Learned estimates of DFT results for materials that may not exist (not first-principles results)

| Crystal | Symmetry | Case | Functional | Remark | Result |
|---|---|---|---|---|---|
| largely disordered Sc3W/Al2O3 interface | - | - | ML-r2SCAN | a learned potential made the glass | unrelaxed W_sep 4.6 J m⁻² |
| Y3P2Se | C2/m | - | ML-r2SCAN | - | B_0 88 GPa |
| Ca3HfZr2N6 | C2/m | substitutional lanthanum on the calcium site | ML-HSE06 | further charges may be stable | donor level (+/0) above E_v 1.4 eV |
| SrSn3S4 | Pm | substitutional arsenic on the tin site, Δμ at the growth limit of lowest defect ΔH_f | ML-r2SCAN+rVV10 with HSE06 band edges | further charges may be stable | defect formation energy with E_F halfway between the VBM and CBM 0.9 eV |
| MgTi8B2C5N2 | I4/m | - | ML-r2SCAN | - | bulk resistivity at room temperature 31 μΩ cm |
| NaNpSe2(10-17) surface | R-3m | - | ML-r2SCAN | - | E_surf 0.5 J m⁻² |
| Mn2Co2Rh2SnIn | P2/m | - | ML-r2SCAN | - | predicted E_gap 0.0 eV |
| Si0.44B0.31Zn0.25O1.595 glass | - | - | ML-r2SCAN | a learned potential made the glass | static k value 5.3 |
| Ca3Ni2Pt7(0001) surface | R-3m | - | ML-r2SCAN | - | electron work function 3.0 eV |
| CsLiNpSe3(010) surface | Cmcm | - | an ML model of the study of adsorption in HSE06+D4 (starting from r2SCAN+rVV10's structures) | - | ΔE_ads of S (HSE06-D4) 0.5 eV |
| InAs/AlxGa1−xSb (x = 0.75) heterostructure grown on InP(001) | - | - | ML-HSE06 with spin–orbit coupling | this method failed a lab check | E_c(Al0.75Ga0.25Sb) - E_c(InAs) 1.1 eV |
| Na3AsS3 | P213 | - | ML-r2SCAN+rVV10 | without LO-TO splitting | highest phonon wavenumber at q = 0 (without LO–TO splitting) 367 1/cm |